Machine-learning estimates, not calculations

## diamond, Cl_C substitution paired with a Sn_C substitution
ML-HSE06 results
remark: shallow levels aren't counted
position of the +3/+2 level above the VBM: 0.74 eV

## polar orthorhombic HfO2, B substituting for Hf next to Zr in place of one Hf atom
ML-HSE06 results
energy gain upon B_Hf(+2) + Zr_Hf(0) → B_Hf–Zr_Hf(+2): 0.12 eV

## GaP, vacancy-assisted Se on P sites (with V_P) with charge 0, zinc-blende
ML-predicted r2SCAN results
hopping barrier for long-range diffusion: 2.82 eV

## 2H-WS2 [P63/mmc], complex of a Lu atom occupying a W site and substitutional Re on the W sublattice
surrogate HSE06 results
binding energy (positive if they attract) (Lu_W(-1) + Re_W(+1) → Lu_W–Re_W(0)): 0.49 eV

## θ-Al2O3, interstitial N atom with charge +3
estimated r2SCAN results
migration barrier: 1.21 eV

## α-quartz SiO2, complex of a Fe_Si substitution and Hf on the Si site
ML-HSE06 results
binding energy of the complex formed via Fe_Si(0) + Hf_Si(0) → Fe_Si–Hf_Si(0): 0.29 eV

## YF3 [Pnma], migration of interstitial palladium, orthorhombic, charge 0
ML-predicted HSE06 results
migration enthalpy: 0.78 eV

## rock-salt MgO, Te occupying one O site and Sc occupying one Mg site on neighbouring sites
surrogate HSE06 results
binding energy for all-neutral constituents: 0.37 eV

## zinc-blende AlAs [F-43m], C_i defect directly beside one Mn atom in place of a host Al atom
ML-predicted HSE06 results
remark: shallow levels aren't counted
charge transition level (-1/-2) below the conduction band minimum: 0.4 eV

## HfZrO4 [Pc], interstitial Cu next to interstitial O, an ordered alloy
ML-predicted HSE06 results
neutral binding energy: 3.75 eV

## monoclinic ZrO2, extra Ni atom between lattice sites and the H interstitial side by side
surrogate HSE06 results
remark: shallow levels aren't counted
transition level above valence band (+1/-1): 3.94 eV

## wurtzite GaN, Mg_Ga-Sr_Ga pair
ML-predicted HSE06 results
remark: shallow levels aren't counted
transition level above valence band (0/-1): 0.68 eV